Q: What does ML-DFT-HSE06 give for trigonal Tl₂SnBi₂S₆(101̄1) [#147] (from the bulk band edges)?
A: The E_vac − E_VBM is 5.5 eV.

Q: What does ML-DFT-r2SCAN give for tetragonal K₂VPN₄(100) [#82] (from the bulk band edges)?
A: The E_vac − E_VBM is 4.1 eV.

Task: estimate the ML-DFT-HSE06 result for monoclinic Ba₂As₂O₇(110) [#12] (from the bulk band edges).
Answer: E_vac − E_VBM 6.6 eV

Q: What does ML-DFT-HSE06 give for the (001) surface of GaSbSe3 [Pnma] (from the bulk band edges)?
A: The E_vac − E_VBM is 5.8 eV.

Q: What does ML-DFT-HSE06 give for rhombohedral NaErS₂(101̄4) [#166] (from the bulk band edges) (remark: 4f levels left out)?
A: The E_vac − E_VBM is 5.8 eV.

Task: estimate the ML-DFT-r2SCAN result for the (10-1) surface of CuZr2O2(PO4)2 [P21/c] (from the bulk band edges).
Answer: E_vac − E_VBM 6.7 eV

Q: What does ML-DFT-HSE06 give for monoclinic Ca₃MgCo₂O₆(001) [#12] (from the bulk band edges)?
A: The E_vac − E_VBM is 4.3 eV.

Q: What does ML-DFT-HSE06 give for perovskite NaMgF₃(001) [#62] (from the bulk band edges)?
A: The E_vac − E_VBM is 10.1 eV.

Q: What does ML-DFT-r2SCAN give for orthorhombic RaP₂O₆(100) [#19] (from the bulk band edges)?
A: The E_vac − E_VBM is 7.2 eV.

Task: estimate the ML-r2SCAN+rVV10 result for tetragonal CuInSiSe₄(105) [#82] (from the bulk band edges).
Answer: E_vac − E_VBM 5.8 eV

Task: estimate the ML-DFT-HSE06 result for monoclinic Sr₂InSbO₆(101̄) [#12] (from the bulk band edges).
Answer: E_vac − E_VBM 7.2 eV

Task: estimate the ML-r2SCAN+rVV10 result for orthorhombic CsK₂TeCl(130) [#63] (from the bulk band edges).
Answer: E_vac − E_VBM 3.6 eV

Task: estimate the ML-DFT-HSE06 result for the (101) surface of SrSeO3 [P21/c] (from the bulk band edges).
Answer: E_vac − E_VBM 6.9 eV

Task: estimate the ML-DFT-r2SCAN result for triclinic Cs₂Ga₂O(AsO₄)₂(11̄1) [#2] (from the bulk band edges).
Answer: E_vac − E_VBM 7.4 eV

Q: What does ML-r2SCAN+rVV10 give for tetragonal Tl₅Se₂Cl(001) [#140] (from the bulk band edges)?
A: The E_vac − E_VBM is 4.1 eV.

Q: What does ML-DFT-HSE06 give for the (100) surface of AlO [P41212] (from the bulk band edges)?
A: The E_vac − E_VBM is 6.2 eV.

Q: What does ML-DFT-HSE06 give for orthorhombic Li₂FeSnO₄(110) [#31] (from the bulk band edges)?
A: The E_vac − E_VBM is 4.9 eV.

Q: What does ML-DFT-HSE06 give for trigonal SrZrWO₆(101̄0) [#163] (from the bulk band edges)?
A: The E_vac − E_VBM is 7.6 eV.

Task: estimate the ML-DFT-HSE06 result for hexagonal BaBeO₃(112̄0) [#194] (from the bulk band edges).
Answer: E_vac − E_VBM 6.2 eV

Task: estimate the ML-DFT-r2SCAN result for tetragonal Cu₂CN₂(112) [#139] (from the bulk band edges).
Answer: E_vac − E_VBM 5.0 eV

Task: estimate the ML-DFT-HSE06 result for triclinic ordered Cs₀.₅K₀.₅MnGeF₅(001) [#2] (from the bulk band edges).
Answer: E_vac − E_VBM 5.9 eV

Q: What does ML-DFT-r2SCAN give for hexagonal ZnScO₂(101̄1) [#194] (from the bulk band edges)?
A: The E_vac − E_VBM is 4.0 eV.

Q: What does ML-DFT-HSE06 give for triclinic C₁₆H₁₄N₄O₄(100) [#2] (from the bulk band edges)?
A: The E_vac − E_VBM is 6.0 eV.

Task: estimate the ML-r2SCAN+rVV10 result for monoclinic FrAlTe₂(311̄) [#15] (from the bulk band edges).
Answer: E_vac − E_VBM 4.8 eV

Q: What does ML-DFT-HSE06 give for orthorhombic BaVS₃(310) (from the bulk band edges)?
A: The E_vac − E_VBM is 5.6 eV.

Task: estimate the ML-DFT-r2SCAN result for the (100) facet of orthorhombic TaO(PO₄) [#19] (from the bulk band edges).
Answer: E_vac − E_VBM 9.8 eV

Task: estimate the ML-r2SCAN+U result for orthorhombic Sr₂CoO₄(101) [#62] (from the bulk band edges).
Answer: E_vac − E_VBM 4.9 eV

Q: What does ML-DFT-HSE06 give for the (110) surface of La2SiBi2O8 [Cmc21] (from the bulk band edges)?
A: The E_vac − E_VBM is 5.8 eV.

Q: What does ML-DFT-HSE06 give for the (001) surface of CaCuO2(O2) [P-1] (from the bulk band edges)?
A: The E_vac − E_VBM is 6.9 eV.

Task: estimate the ML-DFT-HSE06 result for the (001) surface of K2AlHF4 [P4/mmm] (from the bulk band edges).
Answer: E_vac − E_VBM 5.5 eV

Q: What does ML-DFT-r2SCAN give for monoclinic BaSnS₂(001) [#15] (from the bulk band edges)?
A: The E_vac − E_VBM is 4.2 eV.

Task: estimate the ML-DFT-HSE06 result for monoclinic MnS₂O₅(001) [#15] (from the bulk band edges).
Answer: E_vac − E_VBM 6.9 eV